Output of a DFT surrogate for real and hypothetical materials (not simulated directly):

[ML-r²SCAN+rVV10 with HSE06 band edges] B2 HoRh(110)/monoclinic Lu2SiO5(11-1) (remark: this method failed a lab check; 4f levels left out): electron barrier = 1.71 eV
[ML-r²SCAN with HSE06 band edges] ZnSe(110) contacted by MoNi4 (remark: this method failed a lab check): electron barrier = 0.85 eV
[ML-r²SCAN] catamarcaite Cu6GeWS8: electronic permittivity = 7.31
[ML-r²SCAN+rVV10 with HSE06 band edges] Fd-3m LaMg2(110) on P-3m1 Ge2As2Te5(0001) (remark: this method failed a lab check): electron barrier = 0.05 eV